intermetallic Pt<sub>2</sub>TlIn (P-6m2, hexagonal), paired Pt-on-Tl and Tl-on-Pt antisites, charge: 0 / ML-DFT-r2SCAN / formation energy of a close antisite pair 1.99 eV
calcium hexafluoroplatinate(IV) (CaPtF<sub>6</sub>) (R-3, rhombohedral), paired Ca-on-Pt and Pt-on-Ca antisites, charge: 0 / ML-r2SCAN+U / formation energy of a close antisite pair 3.52 eV